Approximate values from a learned model for materials that may not exist (not first-principles results):

## Rh(001) on TiSi(210) (FeB structure)
ML-r²SCAN+rVV10 results
remark: this method failed a lab check
reversible work per unit area to separate the interface into two free surfaces: 5.1 J m-2

## SrReHgBW [Pmmm], neutral B vacancy, B-rich
ML-r²SCAN results
formation energy: 2.4 eV

## BeGe2 [Cmcm], (0 2 1)-oriented surface
ML-r²SCAN+rVV10 results
E_vac − EF: 4.8 eV

## 2H beta-CCuNS, oxygen substitutional on nitrogen
ML-HSE results
remark: further charges may be stable
charge-state transition level (1+/0) referenced to the VBM: 0.7 eV